Estimated by a model fitted to DFT

Formula & System & Method & Result \\
\hline
2H-molybdenum disulfide & scandium substituting for molybdenum neighboring tellurium substituting for sulfur (ScMo–TeS) & ML-hybrid DFT (HSE06) & E$_{bind}$ for Sc$_{\mathrm{Mo}}^{2-}$ + Te$_{\mathrm{S}}^{0}$ -> (Sc$_{\mathrm{Mo}}$–Te$_{\mathrm{S}}$)$^{2-}$ (> 0 is attractive) 0.11 eV \\
cubic gallium phosphide & calcium substituting for gallium neighboring zinc substituting for gallium (CaGa–ZnGa) & estimated hybrid DFT (HSE06) & E$_{bind}$ for Ca$_{\mathrm{Ga}}^{-}$ + Zn$_{\mathrm{Ga}}^{-}$ -> (Ca$_{\mathrm{Ga}}$–Zn$_{\mathrm{Ga}}$)$^{2-}$ (> 0 is attractive) -0.34 eV \\